Approximate values from a learned model (not first-principles results):

compound  space group  theory  remark  result
GePtO4  Fdd2  ML-BEEF-vdW  -  formation enthalpy -1.09 eV/atom
Sc17Ir6SbO36  P1  ML-r2SCANh  -  predicted bandgap energy 3.20 eV
Fe4Ge2B  I4/mcm  ML-r2SCAN+rVV10  -  predicted bandgap energy 0.00 eV
melt-quenched amorphous Ti28Se56Te16  -  ML-r2SCAN+rVV10  a learned potential made the glass  Young modulus 32.1 GPa
Ga3La2Ir2  Cmmm  ML-r2SCAN  -  shear modulus 40.1 GPa
CuAu(101) on Ti-ended Ti2AlC(0001) (211 MAX structure)  -  ML-r2SCAN+rVV10  this method failed a lab check  work of separation 4.24 J m-2
Fm-3m Al(100) on Fm-3m LaP(100)  -  ML-r2SCAN+rVV10 with HSE06 band edges  this method failed a lab check  Schottky barrier Φn -0.44 eV
film of Zr2Si on 3C-SiC (100)  -  ML-r2SCAN with HSE06 band edges  this method failed a lab check  Schottky barrier Φn 0.46 eV
Zr6CoNi2PdPt2  R3  ML-r2SCAN  -  K0 151 GPa
cubic BaTe (100) covered by tetragonal Cr5B3 (112)  -  ML-r2SCAN+rVV10  this method failed a lab check  work of separation 1.56 J m-2
Ce (001)/HfO2 (110) (polar orthorhombic hafnia type)  -  ML-r2SCAN+rVV10 with HSE06 band edges  -  Schottky barrier Φn 1.60 eV
Ni2Pd4Ag  C2/m  ML-r2SCAN  -  plasma frequency 4.82 eV
GeTeO4  C2/c  ML-r2SCAN+U+rVV10  -  hole mass 2.24 m₀
EuRhSi2 (151)  Cmcm  ML-r2SCAN  -  surface formation energy 1.25 J m-2
amorphous Si85Co15 oxynitride with 20% N  -  ML-r2SCAN  a learned potential made the glass  static relative permittivity εr 5.37
Cd4ZnSe5 (110)  Ima2  ML-r2SCAN+rVV10  -  surface formation energy 0.47 J m-2